Machine-learning estimates, not calculations

[ML-estimated HSE06] MgO in Fm-3m, La on Mg's site next to P on Mg's site (remark: shallow levels aren't counted): ε(-1/-2) measured down from the conduction band edge = 0.41 eV
[ML-HSE06] HfO2 in Pca21, Se occupying one O site with a single Ni interstitial as its nearest neighbour (remark: shallow levels aren't counted): ε(-2/-3) above the valence band maximum = 5.95 eV
[surrogate r2SCAN] BeO, Se on the O site paired with a O vacancy carrying total charge +2, wurtzite: migration energy = 3.11 eV
[surrogate HSE06] Hf0.5Zr0.5O2 in hafnia's polar orthorhombic form, with Hf and Zr in alternate (001) planes, Fe_i defect directly beside the Lu-on-Zr substitution: stabilization energy of the pair in Lu_Zr(-1) + Fe_i(+3) → Lu_Zr–Fe_i(+2) = 0.67 eV
[ML-estimated HSE06] 3C-SiC in F-43m, As_C-Li_i complex: binding energy of the complex formed via As_C(+1) + Li_i(+1) → As_C–Li_i(+2) = -0.27 eV
[estimated HSE06] wurtzite GaN, Re_Ga substitutional defect in the first coordination shell of a single P atom replacing Ga (remark: shallow levels aren't counted): transition level above valence band (+1/0) = 3.07 eV
[ML-HSE06] bulk 2H-MoS2, complex of O in place of one S atom and Sn on the Mo site: complex binding energy for total charge -1 = 0.29 eV
[ML-estimated HSE06] zinc-blende CdTe in F-43m, P_Te substitution beside sodium on the cadmium site: binding energy of the neutral pair = 1.07 eV
[ML-HSE06] fluorite CaF2, complex of Ge substituting for Ca and one Y atom in place of a host Ca atom at nearest-neighbour separation: binding energy (positive if they attract) (Ge_Ca(0) + Y_Ca(+1) → Ge_Ca–Y_Ca(+1)) = 0.16 eV
[ML-predicted HSE06] θ-Al2O3, interstitial Cr next to interstitial Mn (remark: shallow levels aren't counted): ε(+3/+2) referenced to the valence band edge = 2.18 eV
[ML-HSE06] C-type Y2O3, Ge atom occupying an Y site next to an extra, interstitial Li atom (remark: shallow levels aren't counted): transition level for +2/0 relative to the VBM = 3.41 eV
[ML-predicted HSE06] hafnon, HfSiO4, strontium replacing a hafnium atom paired with zirconium on the silicon site (remark: shallow levels aren't counted): ε(+2/+1) − E_V = 0.1 eV
[estimated HSE06] diamond cubic Si in Fd-3m, Sr on the Si sublattice as a nearest neighbour of one Ag atom in place of a host Si atom: binding energy (positive if they attract) (Ag_Si(0) + Sr_Si(0) → Ag_Si–Sr_Si(0)) = 2.25 eV
[ML-predicted HSE06] beta-Si3N4, Zr_Si-O_i pair: binding energy associated with Zr_Si(0) + O_i(-2) → Zr_Si–O_i(-2) = 1.25 eV
[ML-HSE06] baddeleyite (ZrO2), interstitial fluorine beside an arsenic atom occupying an oxygen site: binding energy (positive if they attract) (As_O(+2) + F_i(-1) → As_O–F_i(+1)) = 1.79 eV
[ML-estimated HSE06] germanium, Zn on Ge's site next to Zn on Ge's site: binding energy (attraction positive) for Zn_Ge(-2) + Zn_Ge(-2) + 2 h⁺ → Zn_Ge–Zn_Ge(-2) = -0.26 eV
[ML-HSE06] c-BAs, La_B substitutional defect next to substitutional F on the As site: energy lowering upon pairing, F_As(-1) + La_B(0) → F_As–La_B(-1) = 2.38 eV
[estimated HSE06] InGaZnO4 in P2/m, single Ga vacancy immediately neighbouring the Na_Zn substitutional defect, an ordered alloy: binding energy at E_F = the valence band's top = 1.76 eV
[ML-HSE06] α-quartz SiO2 in P3221, nearest-neighbour configuration of one Fe atom in an interstitial position and substitutional S on the O site (remark: shallow levels aren't counted): +1/0 level, VBM-referenced = 4.27 eV
[ML-predicted HSE06] cubic In2O3, Ca on In's site next to Ta on In's site: Fermi-level-dependent binding energy at the host's own trapped hole's level = 0.25 eV
[ML-estimated HSE06] monoclinic Ga2O3, nearest-neighbor pair of S substituting for O and C replacing a Ga atom: binding energy for C_Ga(+1) + S_O(+4) → C_Ga–S_O(+5) = 0.86 eV
[surrogate HSE06] rhombohedral perovskite LaAlO3, 1NN complex of one C atom in place of a host O atom with a vacancy left by a missing La atom: neutral-state association energy = 8.65 eV
[ML-HSE06] zinc-blende InP, substitutional Al on the In site immediately neighbouring Cl occupying one P site: binding energy at E_F = the valence band's top = 0.05 eV
[estimated HSE06] wurtzite AlN in P63mc, nearest-neighbor pair of W replacing an Al atom and a Si atom occupying an Al site: binding energy, neutral complex from neutral partners = 1.45 eV
[ML-estimated r2SCAN] GaP, interstitial F in the +1 charge state, zinc-blende: migration barrier = 1.53 eV
[estimated HSE06] anatase TiO2, Mg on Ti's site next to Se on O's site: binding energy for E_F pinned at mid-gap = 1.04 eV
[ML-estimated HSE06] zinc-blende GaAs in F-43m, nearest-neighbour pair of Mg substituting for Ga and an extra F atom between lattice sites: binding energy at E_F = mid-gap = 0.01 eV